A fitted model's guesses for real and hypothetical materials (not simulated directly):

BiCsO3 in R-3, #148 by ML-HSE06 -> predicted band-gap energy 2.60 eV
amorphous Sb45La43Mg12 oxynitride with 8% N by ML-r2SCAN (remark: a learned potential made the glass) -> formation energy E_f -2.53 eV atom⁻¹
Cs3AlS3 in C2/m by ML-r2SCAN+rVV10 -> electron effective mass m* 0.41 mₑ
Mg4TaSiAg4GeN6 in P1, #1 by ML-r2SCAN -> formation energy -0.68 eV atom⁻¹
SnO(001)/YPtSb(110) heterojunction by ML-r2SCAN+rVV10 with HSE06 band edges -> valence band offset of SnO with respect to YPtSb -0.52 eV
Mn2IrAl in Cmcm by ML-r2SCAN -> predicted band-gap energy 0.00 eV
junction between InxGa1−xAs (x = 0.5625) and AlxGa1−xAs (x = 0.625) (substrate: InAs0.375P0.625(001)) by ML-HSE06+SOC (remark: this method failed a lab check) -> valence band offset of In0.5625Ga0.4375As with respect to Al0.625Ga0.375As 0.13 eV
ordered Ag3Ta0.5Nb0.5S4 in P-4m2, #115, Li incorporated on the Ta sublattice by ML-r2SCAN with HSE06 band edges (remark: further charges may be stable) -> acceptor level (0/-) above E_v 0.84 eV
amorphous Al0.9Sn0.1O1.38N0.35 on 4H-SiC by ML-r2SCAN with hybrid band edges (remark: a learned potential made the glass; this method failed a lab check) -> electron injection barrier -0.14 eV
V4TlSe5S3 in P-43n, #218 by ML-HSE06 -> predicted band-gap energy 0.76 eV
C4H4O6Ge in P212121 by ML-HSE06 -> predicted band-gap energy 5.86 eV
Tl2KBrF2 in P21/m, #11 by ML-r2SCAN+rVV10 -> m_h* 1.56 mₑ
LaAs2 in P21/c, interstitial N, in the growth that favours it most by ML-r2SCAN+rVV10 with HSE06 band edges (remark: further charges may be stable) -> defect formation energy at mid-gap 2.46 eV
Ni2In3/Ga2AsSb(001) metal-semiconductor junction by ML-r2SCAN -> areal energy density of the interface 0.78 J/m²
amorphous 55.4SiO2–35.9SrO–8.7Al2O3 (mol%) by ML-HSE06 (remark: a learned potential made the glass) -> predicted band gap E_g including band-tail states 5.40 eV
calcium monoaluminate (1 0 0) surface in Fd-3m, #227 by ML-r2SCAN -> ionisation energy 5.31 eV